Output of a DFT surrogate for known or invented materials (not calculations):

[ML-r²SCAN] SiO2/HfO2 (amorphous, oxide dipole layer with Eu/Ba = 75/25) (remark: a learned potential made the glass; this method failed a lab check; the HfO2 is largely crystalline): threshold shift = -0.707 V
[ML-r2SCAN+rVV10] 23.5In2O3·34.6HfO2·28.4SnO2·13.6ZnO glass (remark: a learned potential made the glass): formation energy = -2.34 eV/atom
[ML-r2SCAN+rVV10] (001)-oriented ordered ZnTe0.5Se0.5 surface (Cm): ionization energy = 5.58 eV
[ML-r²SCAN] Sr3WO6 (P21/c), Sr and W on each other's sites, charge: 0: energy to exchange two nearby atoms = 4.89 eV
[ML-HSE06+SOC] junction between In0.25Ga0.75As0.9375P0.0625 and AlAs, strained to GaAs (110) (remark: this method failed a lab check): hole barrier from the first layer into the second = 0.67 eV
[an ML model of a dielectric-dependent hybrid+SOC] junction between K0.5Na0.5NbO3 and BaHf0.75Sn0.25O3, strained to LaAl0.5Y0.5O3 (001) (remark: this method failed a lab check): electron barrier from the first layer into the second = 2.94 eV
[ML-r²SCAN] Re in Mo at 550 K: free energy of segregation to grain boundaries = -0.32 eV
[ML-r2SCAN+U] RaMnO2Br (Cmcm), at 300 kelvin: isotopically pure lattice thermal conductivity = 4.6 W/(m K)
[ML-r²SCAN] Sc4C2Se (Cmcm), (151) surface: work function = 3.10 eV
[ML-HSE] trisodium hexafluoromanganate (Na3MnF6) (R3): predicted band gap = 3.37 eV
[ML-r²SCAN] In60Si40 glass (at.%) (remark: a learned potential made the glass): static dielectric constant = 23.2
[ML-r2SCAN+U] Sr4HfAg2GeB2O13 (P-1): formation energy = -2.57 eV per atom
[ML-r²SCAN] TiNi9Pt2 (P4/mmm): formation energy = -0.19 eV per atom
[ML-r²SCAN] SmIn2Ga3O9 (P63cm): hole mass = 5.1 m_e
[ML-DFT-LDA] In4TeS3 (I-4m2), (001) surface: work function = 4.60 eV
[ML-r2SCAN+rVV10 with HSE06 band edges] P21/c HfO2(10-1) on F-43m GaP(110): valence offset (film less substrate) = -2.72 eV
[ML-r2SCAN+rVV10] Sb4Te5Se (Cm), (10-1) surface: surface energy = 0.30 J/m²
[ML-r2SCAN+rVV10] bcc Nb(100) on D88 Ti5Si3(0001) (remark: this method failed a lab check): work of separation = 4.33 J/m²
[ML-r2SCAN+rVV10] ZrTiTe4 bilayer (remark: this method failed a lab check): work of separation = 0.343 J/m²
[ML-r²SCAN] In3Ni in contact with SiO2 (remark: a learned potential made the glass): unrelaxed work of separation = 0.04 J/m²
[ML-r²SCAN] ScFeAl2 (Pbam): shear modulus = 67 GPa
[ML-r2SCAN+rVV10] Si0.72Y0.23Mg0.05O0.88N0.637 glass (remark: a learned potential made the glass): Young's modulus = 132 GPa
[ML-r2SCAN with HSE06 band edges] TaNi2 on a GaAs(110) substrate (remark: this method failed a lab check): electron barrier = 0.54 eV
[ML-HSE] Ag2BiSbSe4 (I-4m2): predicted band gap = 0.00 eV
[ML-r²SCAN] La2Si3O9 (C2/m): electronic permittivity by r2SCAN = 3.32
[an ML model of an optimally tuned hybrid with spin-orbit coupling] KPrTe2 (R-3m) (remark: 4f levels left out): predicted band gap = 2.13 eV
[ML-r²SCAN] Mg4MoRh5 (P4/mmm): formation energy = -0.40 eV per atom
[ML-HSE] CsTaW3S12 (R-3): formation energy = -0.74 eV per atom
[ML-r2SCAN+rVV10] Ag2CdZrS4 (Pc): hole mass = 1.64 m_e
[ML-r²SCAN] Sn47As29Te24 glass (remark: a learned potential made the glass): static dielectric constant = 34.8
[ML-r²SCAN] ordered Cu3Si0.5Sn0.5 (Pmm2): bulk modulus = 142 GPa
[an ML model of a learned potential] Si0.78La0.22O1.398N0.328 glass: density = 3.43 g/cm³